Task: estimate the ML-r2SCAN+rVV10 result for TePH₅CS₉ (P2₁, no. 4).
Answer: hole effective mass 3 m0

Task: estimate the ML-r²SCAN result for KScCr2O8 (P-3m1).
Answer: hole effective mass 3.0 m0